Approximate values from a learned model for materials that may not exist.

## (100)-oriented cubic NaBr surface (Fm-3m, no. 225)
ML-r2SCAN+rVV10 results
valence band maximum below the vacuum level: 6.66 eV

## (01-1)-oriented triclinic HgTeS3 surface (P-1, no. 2)
ML-r2SCAN results
valence band maximum below the vacuum level: 5.89 eV